Rough figures, taken from calculations and perturbed at random.

If you need the ΔE_v (PtTeSe relative to PtTeS) for a PtTeS/PtTeSe heterobilayer (remark: this method failed a lab check: barrier for holes), approximate r²SCAN+rVV10 with HSE06 band edges gives about 0.84 eV.
For a GaSe/PtO2 heterobilayer (remark: this method failed a lab check: barrier for holes), we find the approximate r²SCAN+rVV10 with HSE06 band edges ΔE_v (PtO2 relative to GaSe) to be -2.01 eV.
The ΔE_v (ZrS2 relative to PbI2) obtained with approximate r²SCAN+rVV10 with HSE06 band edges for PbI2 on ZrS2 (remark: this method failed a lab check: barrier for holes) is -0.4 eV.
Here the ΔE_v (CdPSe3 relative to InSe) for an InSe/CdPSe3 heterobilayer (remark: this method failed a lab check: barrier for holes) is given by approximate r²SCAN+rVV10 with HSE06 band edges as 0.2 eV.
The ΔE_v (GeH relative to Bi2Te2S) obtained with approximate r²SCAN+rVV10 with HSE06 band edges for a Bi2Te2S/GeH heterobilayer (remark: this method failed a lab check: barrier for holes) is about 0.88 eV.
Turning to a PtSeS/SnS heterobilayer (remark: this method failed a lab check: barrier for holes), the approximate r²SCAN+rVV10 with HSE06 band edges ΔE_v (SnS relative to PtSeS) amounts to about 1.21 eV.
The approximate r²SCAN+rVV10 with HSE06 band edges functional places the ΔE_v (WS2 relative to CdPSe3) for CdPSe3 on WS2 (remark: this method failed a lab check: barrier for holes) at about 0.77 eV.
For MoS2 on WSe2 (remark: this method failed a lab check: barrier for holes), the ΔE_v (WSe2 relative to MoS2) expected from approximate r²SCAN+rVV10 with HSE06 band edges is 0.5 eV.
Using approximate r²SCAN+rVV10 with HSE06 band edges, we find that the ΔE_v (MoSSe relative to BiOCl) for a BiOCl/MoSSe heterobilayer (remark: this method failed a lab check: barrier for holes) is 2.6 eV.
For Mo0.5W0.5Te2 on InSe (remark: this method failed a lab check: barrier for holes), approximate r²SCAN+rVV10 with HSE06 band edges gives the ΔE_v (InSe relative to Mo0.5W0.5Te2) as -1.77 eV.
